Estimated by a model fitted to DFT

monoclinic HfO2 (space group P21/c), nearest-neighbour configuration of the N_i defect and the Na_i defect
functional: estimated HSE06
binding energy (positive if they attract) (N_i(+2) + Na_i(+1) → N_i–Na_i(+3)): -0.17 eV

wurtzite AlN, As-on-N substitution with Y at a site normally held by Al as its nearest neighbour
functional: ML-HSE06
binding energy (positive if they attract) (Fermi level at mid-gap): -0.19 eV

Si-I, first-neighbour pair formed by one H atom in an interstitial position and F at an interstitial site
functional: ML-HSE06
binding energy (positive if they attract) (F_i(+1) + H_i(-1) → F_i–H_i(0)): 1.57 eV

wurtzite GaN, single Ga vacancy and a single Be interstitial side by side
functional: ML-estimated HSE06
association energy for v_Ga(-3) + Be_i(+2) → v_Ga–Be_i(-1): 5.42 eV

β-Ga2O3, complex of an Ag_Ga substitution and Ti on the Ga site
functional: estimated HSE06
binding energy (positive if they attract) (between neutral defects): 2.69 eV

zinc-blende AlAs (space group F-43m), 1NN complex of S on the As sublattice with one Nb atom in place of a host Al atom
functional: ML-predicted HSE06
binding energy associated with Nb_Al(-1) + S_As(+1) + e⁻ → Nb_Al–S_As(-1): 0.91 eV

C (space group Fd-3m), substitutional S on the C site paired with interstitial Fe at nearest-neighbour distance
functional: ML-predicted HSE06
complex binding energy with E_F at mid-gap: 0.54 eV

α-quartz SiO2, complex of Al on the Si site and Sb substituting for Si
functional: ML-predicted HSE06
binding energy of the neutral pair: 4.63 eV

monoclinic ZrO2 (space group P21/c), S substituting for O and the Li interstitial side by side
functional: estimated HSE06
binding energy (positive if they attract) (S_O(+2) + Li_i(+1) → S_O–Li_i(+3)): -0.12 eV

beta-Si3N4 (space group P63/m), Sn-on-Si substitution directly beside Ba occupying one Si site
functional: surrogate HSE06
binding energy at E_F = mid-gap: 0.09 eV

3C-SiC (space group F-43m), P_C substitutional defect adjacent to the Sn-on-Si substitution
functional: surrogate HSE06
association energy for P_C(+1) + Sn_Si(0) → P_C–Sn_Si(+1): -0.26 eV

zinc-blende InP, nearest-neighbor pair of a Cu atom at an interstitial site and a Cd atom occupying an In site
functional: estimated HSE06
binding energy (positive if they attract) (between neutral defects): 1.83 eV

litharge-type SnO, Si on Sn's site next to Te on O's site
functional: ML-estimated HSE06
binding energy with pair and constituents neutral: 0.35 eV

zinc-blende ZnTe, boron in place of one zinc atom next to a tungsten atom occupying a zinc site
functional: ML-predicted HSE06
pair binding energy for a Fermi level at the valence band's top: -0.36 eV

rutile TiO2, single Ta atom replacing Ti immediately neighbouring a single Fe atom replacing Ti
functional: ML-HSE06
binding energy for Fe_Ti(+1) + Ta_Ti(+1) + h⁺ → Fe_Ti–Ta_Ti(+3): 0 eV

α-Al2O3, complex of tin replacing an aluminum atom and an aluminum atom at an interstitial site
functional: ML-estimated HSE06
complex binding energy, Sn_Al(-1) + Al_i(+3) → Sn_Al–Al_i(+2): 3.21 eV

fluorite CaF2, La_Ca-Se_F complex
functional: ML-estimated HSE06
complex binding energy, La_Ca(+1) + Se_F(+3) → La_Ca–Se_F(+4): -1.1 eV

bulk 2H-MoS2, O on S's site next to interstitial Cr
functional: ML-predicted HSE06
binding energy (positive if they attract) (O_S(0) + Cr_i(+1) → O_S–Cr_i(+1)): 0.15 eV

zinc-blende GaP (space group F-43m), Ti at a site normally held by Ga in the first coordination shell of a single O atom replacing P
functional: ML-predicted HSE06
fixed-charge binding energy for O_P(0) + Ti_Ga(0) → O_P–Ti_Ga(0): 0.96 eV

InGaZnO4 (space group P2/m), one Fe atom in place of a host Ga atom adjacent to one O atom in an interstitial position, an ordered alloy
functional: estimated HSE06
defect-pair binding energy for Fe_Ga(-1) + O_i(0) → Fe_Ga–O_i(-1): 0.37 eV

HfZrO4 (space group Pc), boron atom occupying a hafnium site next to gallium at a hafnium site, an ordered alloy
functional: ML-HSE06
complex binding energy, B_Hf(+1) + Ga_Hf(0) → B_Hf–Ga_Hf(+1): 1.2 eV

hafnon (HfSiO4), Sr on Si's site next to Zn on Si's site
functional: ML-predicted HSE06
defect-pair binding energy for Sr_Si(0) + Zn_Si(-1) → Sr_Si–Zn_Si(-1): 0.87 eV

bixbyite In2O3 (space group Ia-3), Mg_In-Ni_i pair
functional: ML-HSE06
charge-neutral pair binding energy: 2.57 eV

bixbyite Y2O3, substitutional Mg on the Y site and Mg substituting for Y side by side
functional: estimated HSE06
neutral complex dissociation energy: 1.04 eV